Wherever a method is named below, the value is a machine-learned estimate of what it would give, not a calculation or measurement. Some random noise has been added.

For zinc-blende ZnTe containing an interstitial Li atom and a single H interstitial as nearest neighbours, the association energy (energy released on pairing, with all species neutral) expected from surrogate HSE06 is 0.9 eV.
Using surrogate HSE06, we find that the pair binding energy (neutral charge states, negative if unbound) for a single Sn atom replacing Ga and H occupying one N site in adjacent positions in the GaN lattice is 1.96 eV.
The table lists the surrogate HSE06 pair dissociation energy (energy needed to split the neutral pair into isolated neutral defects) for substitutional N on the O site in the first coordination shell of one Fe atom in an interstitial position in α-quartz SiO2 as 5.14 eV.
At the surrogate HSE06 level, the neutral-pair binding energy for one Mn atom in an interstitial position adjacent to an interstitial Mn atom in bulk hexagonal BN is about 1.2 eV.
The table lists the surrogate HSE06 binding energy (separated minus paired, all defects neutral) for the Ga_Zn substitutional defect next to a single Zn interstitial in ZnO as about 0.4 eV.
